Machine-learning estimates for known or invented materials:

crystal; space group; case; method; defect formation enthalpy ΔH_f [eV]
AgMn2InS4; I-42m; neutral S-site vacancy, S-rich; ML-r2SCAN+rVV10; 2.86
HfTiSi2Cl8F8; P212121; neutral F vacancy, F-rich; ML-r2SCAN+rVV10; 5.14
SrZr2N3; Immm; neutral N-site vacancy, N-rich; ML-DFT (r2SCAN); 3.67
BaCuGe2O6; P2_1; neutral O-site vacancy, O-rich; ML-DFT (r2SCAN); 2.92
Sc2HfIr3; Cmmm; neutral Sc-site vacancy, Sc-rich; ML-DFT (r2SCAN); 2.97
tricobalt boride (Co3B); Pnma; neutral Co-site vacancy, Co-rich; ML-DFT (r2SCAN); 1.44
Y2FeIr4Ge3; P-4m2; neutral Fe-site vacancy, Fe-rich; ML-DFT (r2SCAN); 0.93
Sr3Fe2Cr2As2O5; I4/mmm; neutral O-site vacancy, O-rich; ML-DFT (r2SCAN); 4.99